# Neural-network predictions (not calculations)

## amorphous Ge–Si–Se (19 at.% Ge, 20 at.% Si and 61 at.% Se)
ML-r2SCAN+D3 results
remark: a learned potential made the glass
predicted gap without tail states: 2.00 eV

## amorphous SiAlOx (Si:Al = 84:16)
ML-r2SCAN meta-GGA results
remark: a learned potential made the glass
predicted gap with tail states: 5.05 eV

## amorphous Si-Ti-O-N (cation ratio Si:Ti = 96:4, N/(N+O) = 0.26)
ML-HSE06 hybrid DFT results
remark: a learned potential made the glass
predicted gap with tail states: 3.52 eV

## amorphous Si54Mg29La17 oxide
ML-HSE06 hybrid DFT results
remark: a learned potential made the glass
predicted gap with tail states: 5.64 eV

## amorphous Sb57Au36Sc7 oxynitride with 37% N
ML-r2SCAN meta-GGA results
remark: a learned potential made the glass
predicted gap with tail states: 1.77 eV

## amorphous Si–Te–Se (25 at.% Si, 39 at.% Te and 36 at.% Se)
ML-r2SCAN+D3 results
remark: a learned potential made the glass
predicted gap without tail states: 1.55 eV

## amorphous SiTaOx (Si:Ta = 97:3)
ML-r2SCAN meta-GGA results
remark: a learned potential made the glass
predicted gap with tail states: 5.06 eV

## amorphous GeScYOx (Ge:Sc:Y = 51:31:18)
ML-r2SCAN meta-GGA results
remark: a learned potential made the glass
predicted gap with tail states: 3.90 eV

## amorphous Ga–Si–Se–S (5 at.% Ga, 5 at.% Si, 30 at.% Se and 60 at.% S)
ML-HSE06 hybrid DFT results
remark: a learned potential made the glass
predicted gap without tail states: 2.56 eV

## amorphous Al57La25Ta11Si7 oxide
ML-r2SCAN meta-GGA results
remark: a learned potential made the glass
predicted gap with tail states: 4.19 eV

## amorphous Ga–Se–S (14 at.% Ga, 63 at.% Se and 23 at.% S)
ML-r2SCAN+D3 results
remark: a learned potential made the glass
predicted gap without tail states: 1.37 eV

## amorphous Si62Y24Sc14 oxide
ML-r2SCAN meta-GGA results
remark: a learned potential made the glass
predicted gap with tail states: 4.59 eV

## amorphous Si75Ta25 oxynitride with 23% N
ML-r2SCAN meta-GGA results
remark: a learned potential made the glass
predicted gap with tail states: 2.55 eV

## amorphous Si–Sb–Te–Se (4 at.% Si, 12 at.% Sb, 33 at.% Te and 51 at.% Se)
ML-r2SCAN+D3 results
remark: a learned potential made the glass
predicted gap without tail states: 1.08 eV

## amorphous S54Sc26Ta20 oxide
ML-r2SCAN meta-GGA results
remark: a learned potential made the glass
predicted gap with tail states: 3.78 eV

## amorphous Ti56Si44 oxide
ML-r2SCAN meta-GGA results
remark: a learned potential made the glass
predicted gap with tail states: 3.08 eV

## amorphous As–Te–Se (42 at.% As, 21 at.% Te and 37 at.% Se)
ML-r2SCAN+D3 results
remark: a learned potential made the glass
predicted gap without tail states: 1.37 eV

## amorphous Ge–Te–Se (54 at.% Ge, 30 at.% Te and 16 at.% Se)
ML-r2SCAN+D3 results
remark: a learned potential made the glass
predicted gap without tail states: 1.10 eV

## amorphous SiTaScOx (Si:Ta:Sc = 49:28:23)
ML-HSE06 hybrid DFT results
remark: a learned potential made the glass
predicted gap with tail states: 5.18 eV

## amorphous Sb47Mg32Sc21 oxynitride with 31% N
ML-r2SCAN meta-GGA results
remark: a learned potential made the glass
predicted gap with tail states: 2.30 eV

## amorphous SiLaGaOx (Si:La:Ga = 76:21:3)
ML-HSE06 hybrid DFT results
remark: a learned potential made the glass
predicted gap with tail states: 5.81 eV

## amorphous SiTaAlOx (Si:Ta:Al = 71:26:3)
ML-HSE06 hybrid DFT results
remark: a learned potential made the glass
predicted gap with tail states: 5.22 eV

## amorphous S85Y15 oxynitride with 17% N
ML-r2SCAN meta-GGA results
remark: a learned potential made the glass
predicted gap with tail states: 3.44 eV

## amorphous TaSrSiOx (Ta:Sr:Si = 44:31:25)
ML-r2SCAN meta-GGA results
remark: a learned potential made the glass
predicted gap with tail states: 3.97 eV

## amorphous Ge–Si–S (21 at.% Ge, 6 at.% Si and 73 at.% S)
ML-r2SCAN+D3 results
remark: a learned potential made the glass
predicted gap without tail states: 2.49 eV

## amorphous SiAlOx (Si:Al = 63:37)
ML-HSE06 hybrid DFT results
remark: a learned potential made the glass
predicted gap with tail states: 5.86 eV

## amorphous Si64Mg31Sc5 oxynitride with 14% N
ML-r2SCAN meta-GGA results
remark: a learned potential made the glass
predicted gap with tail states: 3.62 eV

## amorphous Ga–Si–Sb–Se (34 at.% Ga, 9 at.% Si, 16 at.% Sb and 41 at.% Se)
ML-r2SCAN+D3 results
remark: a learned potential made the glass
predicted gap without tail states: 1.59 eV

## amorphous Si-Sr-Y-Ti-O-N (cation ratio Si:Sr:Y:Ti = 64:13:13:10, N/(N+O) = 0.14)
ML-r2SCAN meta-GGA results
remark: a learned potential made the glass
predicted gap with tail states: 2.75 eV

## amorphous SiTiYAlOx (Si:Ti:Y:Al = 49:25:19:7)
ML-r2SCAN meta-GGA results
remark: a learned potential made the glass
predicted gap with tail states: 3.33 eV

## amorphous Ge–Sb–S (15 at.% Ge, 12 at.% Sb and 73 at.% S)
ML-r2SCAN+D3 results
remark: a learned potential made the glass
predicted gap without tail states: 2.07 eV